Rough figures, taken from calculations and perturbed at random

HfO2 in P21/c, Li migration by the interstitial mechanism, monoclinic, charge +1 | approximate r2SCAN | activation energy for migration (within the (1 0 0) plane) 0.78 eV